# Estimates from a network trained on simulations for materials that may not exist (not calculations)

According to ML-r²SCAN with HSE06 band edges, F(S) in wurtz-stannite Cu₂HgSiS₄ (growth conditions most conducive to defect formation) (remark: further charges may be stable) has a formation energy (E_F = E_g/2) of 1.1 eV.

According to ML-r²SCAN+rVV10 with HSE06 band edges, V(Ge) in Be₂Ge₂As₃P (C2, #5) (growth conditions most conducive to defect formation) (remark: further charges may be stable) has a formation energy (E_F = E_g/2) of 1.9 eV.

At the ML-r²SCAN with HSE06 band edges level, Tm on K's site in moskvinite KNa2YSi6O15 (in the growth that favours it most) (remark: further charges may be stable) shows a formation energy (E_F = E_g/2) of 0.4 eV.

At the ML-r²SCAN with HSE06 band edges level, Ra on O's site in SrScRhO4 (Pnma) (in the growth that favours it most) (remark: further charges may be stable) shows a formation energy (E_F = E_g/2) of 7.3 eV.

According to ML-r²SCAN with HSE06 band edges, F(O) in zirconia (P2₁/c, #14) (growth conditions most conducive to defect formation) (remark: further charges may be stable) has a formation energy (E_F = E_g/2) of -1.7 eV.

At the ML-r²SCAN+rVV10 with HSE06 band edges level, Tb vacancy in TlTbZnSe3 (Cmcm) (in the growth that favours it most) (remark: further charges may be stable) shows a formation energy (E_F = E_g/2) of 0.4 eV.

At the ML-r²SCAN with HSE06 band edges level, Sᵢ in Ce₂N₂S (P3̄m1, #164) (growth conditions most conducive to defect formation) (remark: further charges may be stable) shows a formation energy (E_F = E_g/2) of 3.5 eV.

According to ML-r²SCAN with HSE06 band edges, Ba on O's site in SnO2 (Pbcn) (in the growth that favours it most) (remark: further charges may be stable) has a formation energy (E_F = E_g/2) of 3.5 eV.

At the ML-r²SCAN+rVV10 with HSE06 band edges level, Ti on Al's site in YMgAlSe4 (Imma) (in the growth that favours it most) (remark: further charges may be stable) shows a formation energy (E_F = E_g/2) of 0.1 eV.

At the ML-r²SCAN with HSE06 band edges level, Hᵢ in Cu₂GaAlO₄ (P3̄m1, #164) (growth conditions most conducive to defect formation) (remark: further charges may be stable) shows a formation energy (E_F = E_g/2) of 1.8 eV.

At the ML-r²SCAN with HSE06 band edges level, Li(Zn) in CaZn₃O₄ (Cm, #8) (growth conditions most conducive to defect formation) (remark: further charges may be stable) shows a formation energy (E_F = E_g/2) of 0.7 eV.

According to ML-r²SCAN with HSE06 band edges, Li(Sr) in Sr₂CuGaO₃S (P4/nmm, #129) (growth conditions most conducive to defect formation) (remark: further charges may be stable) has a formation energy (E_F = E_g/2) of 0.7 eV.

At the ML model of the study of a defect (r²SCAN, against HSE06's band edges) level, Sc on B's site in BN (F-43m) (remark: further charges may be stable) shows a ΔE_f of the defect at midgap under optimal growth conditions for its formation of 5.4 eV.

At the ML-r²SCAN+rVV10 with HSE06 band edges level, Ca(Er) in Er₂CF₂ (P3̄m1, #164) (growth conditions most conducive to defect formation) (remark: further charges may be stable) shows a formation energy (E_F = E_g/2) of 1.2 eV.

According to an ML model of the study of a defect (r²SCAN, against HSE06's band edges), interstitial B in Bi6Mo2TeO18 (Pc) (remark: further charges may be stable) has a ΔE_f of the defect at midgap under optimal growth conditions for its formation of 0.6 eV.

At the ML-r²SCAN+rVV10 with HSE06 band edges level, N(Se) in KGd₂CuSe₄ (Cmcm, #63) (growth conditions most conducive to defect formation) (remark: further charges may be stable) shows a formation energy (E_F = E_g/2) of 2.1 eV.

At the ML model of the study of a defect (r²SCAN, against HSE06's band edges, with one trapped carrier's self-interaction removed) level, Si(P) in CaBiO(PO₄) (P2₁/c, #14) (remark: further charges may be stable) shows a ΔE_f of the defect at midgap under optimal growth conditions for its formation of 0.3 eV.

According to ML-r²SCAN+rVV10 with HSE06 band edges, Sm on Mg's site in MgZnTeS (R3m) (in the growth that favours it most) (remark: further charges may be stable) has a formation energy (E_F = E_g/2) of 1.4 eV.

At the ML model of the study of a defect (r²SCAN, against HSE06's band edges) level, a Ho-for-Ag substitution in Ag3Cu3P2S8 (P1, No. 1) (remark: further charges may be stable) shows a ΔE_f of the defect at midgap under optimal growth conditions for its formation of 2.9 eV.

According to ML-r²SCAN with HSE06 band edges, C(In) in indium formate (P6₃, #173) (growth conditions most conducive to defect formation) (remark: further charges may be stable) has a formation energy (E_F = E_g/2) of 2.8 eV.

At the ML-r²SCAN with HSE06 band edges level, N on O's site in Ca2HfO4 (Pbam) (in the growth that favours it most) (remark: further charges may be stable) shows a formation energy (E_F = E_g/2) of 1.3 eV.

At the ML-r²SCAN+rVV10 with HSE06 band edges level, V(O) in CaF₂·6H₂O (P321, #150) (growth conditions most conducive to defect formation) (remark: further charges may be stable) shows a formation energy (E_F = E_g/2) of 1.5 eV.

At the ML-r²SCAN+rVV10 with HSE06 band edges level, Al(Mg) in AgMg₂AlS₄ (I4̄2m, #121) (growth conditions most conducive to defect formation) (remark: further charges may be stable) shows a formation energy (E_F = E_g/2) of 0.4 eV.

At the ML-r²SCAN with HSE06 band edges level, Cs on Ca's site in Ca2ZrGeSe6 (Cc) (in the growth that favours it most) (remark: further charges may be stable) shows a formation energy (E_F = E_g/2) of 0.9 eV.